Estimated by a model fitted to DFT

We ran ML-HSE06 on In migration by the interstitial mechanism in Ga2O3 (space group C2/m) (β-phase, charge +1) and found that its long-range migration barrier is 0.91 eV. We ran ML-r2SCAN on Be in interstitial configuration in charge state +2 in LaAlO3 (rhombohedral) and found that its long-range migration barrier is 1.31 eV. We ran estimated HSE06 on interstitially diffusing Pt [+4] in ZrO2 (space group P21/c) (monoclinic) and found that its migration energy is 3.56 eV. We ran ML-estimated r2SCAN on mobile interstitial Y in the +1 charge state in zinc-blende GaP and found that its migration barrier is 1.36 eV. We ran estimated HSE06 on the +1 state of interstitially diffusing Cl in bulk 2H-MoS2 and found that its rate-limiting migration barrier is 0.75 eV. When the +1 state of P interstitial in HfZrO4 (ordered ferroelectric) is calculated with ML-r2SCAN, the rate-limiting migration barrier is 1.35 eV. We ran surrogate HSE06 on migration of interstitial Si in SnO (space group P4/nmm) (tetragonal, charge +2) and found that its kinetic barrier to long-range diffusion is 1.12 eV. We ran estimated r2SCAN on N interstitial, q = +3 in HfO2 (polar orthorhombic) and found that its kinetic barrier to long-range diffusion is 0.93 eV. We ran ML-r2SCAN on Ti interstitial carrying total charge 0 in SiC (space group P63mc) (4H) and found that its diffusion barrier is 2.72 eV. We ran estimated HSE06 on diffusing Hf interstitials carrying total charge 0 in zinc-blende GaAs and found that its kinetic barrier to long-range diffusion is 1.64 eV. When Sn in interstitial configuration in charge state 0 in orthorhombic Si2N2O is calculated with ML-estimated HSE06, the activation energy for migration is 0.85 eV. We ran surrogate HSE06 on Ge substituting Zn and migrating via a Zn vacancy in charge state 0 in ZnS (space group F-43m) (zinc-blende) and found that its diffusion barrier is 1.91 eV. When interstitial Si in the +2 charge state in wurtzite AlN is calculated with ML-HSE06, the migration barrier is 1.3 eV. We ran ML-predicted HSE06 on Ta migration by the interstitial mechanism in WSe2 (space group P63/mmc) (bulk 2H, charge -1) and found that its long-range migration barrier is 1.72 eV. We ran estimated r2SCAN on interstitial S atoms in charge state 0 in zinc-blende AlAs and found that its long-range migration barrier is 1.09 eV. We ran estimated HSE06 on the interstitial Ti atom in the +4 charge state in Cu2O (space group Pn-3m) (cuprite) and found that its rate-limiting migration barrier is 0.73 eV. When migration of interstitial Ar in HfSiO4 (space group I41/amd) (zircon-type, charge 0) is calculated with ML-r2SCAN, the kinetic barrier to long-range diffusion is 0.14 eV. When Mn atom at an interstitial site with charge +2 in zinc-blende ZnTe is calculated with ML-estimated r2SCAN, the migration barrier is 0.63 eV. When Fe migration by the interstitial mechanism in Al2O3 (space group R-3c) (corundum, charge +1) is calculated with estimated HSE06, the kinetic barrier to long-range diffusion is 2.45 eV. We ran surrogate r2SCAN on Bi_N with a neighbouring V_N in rock-salt TiN and found that its long-range migration barrier is 3.88 eV. We ran estimated HSE06 on Ni migration by the vacancy mechanism in C (space group Fd-3m) (diamond-cubic, on C's site, paired with a vacancy of C, charge 0) and found that its long-range migration barrier is 7.6 eV. When Br on Au moving with a neighbouring V_Au in Au (space group Fm-3m) (fcc) is calculated with ML-r2SCAN, the migration enthalpy is 0.58 eV. We ran ML-predicted r2SCAN on zinc hopping via vacancies in Si (space group Fd-3m) (diamond-cubic, on Si's site, paired with a vacancy of Si, charge 0) and found that its migration barrier is 1.46 eV. When mobile interstitial Mn with charge +4 in Y2O3 (bixbyite) is calculated with ML-HSE06, the hopping barrier for long-range diffusion is 1.71 eV. We ran ML-predicted HSE06 on the Na_In-V_In pair in charge state -5 in InP (space group F-43m) (zinc-blende) and found that its kinetic barrier to long-range diffusion is 1.77 eV. When the interstitial Ti atom with charge +3 in InGaZnO4 (space group P2/m) (ordered crystalline) is calculated with surrogate HSE06, the energy barrier for diffusion (excluding formation) is 1.36 eV. We ran ML-r2SCAN on interstitial Si atoms carrying total charge 0 in CaF2 (space group Fm-3m) (fluorite-type) and found that its migration barrier is 0.9 eV. When Ta in interstitial configuration [+1] in Y3Al5O12 (space group Ia-3d) (garnet) is calculated with ML-estimated HSE06, the long-range migration barrier is 1.3 eV. When mobile interstitial Mn carrying total charge +2 in rutile TiO2 is calculated with surrogate r2SCAN, the diffusion barrier is 0.84 eV. When He on interstitial sites in rock-salt TiC is calculated with estimated r2SCAN, the migration enthalpy is 0.97 eV. We ran ML-predicted r2SCAN on interstitial Be in charge state +2 in LiTaO3 (space group R3c) (rhombohedral) and found that its long-range migration barrier is 1.1 eV. When the Sc_Cd-V_Cd pair carrying total charge -1 in CdTe (space group F-43m) (zinc-blende) is calculated with ML-predicted HSE06, the migration barrier is 1.25 eV.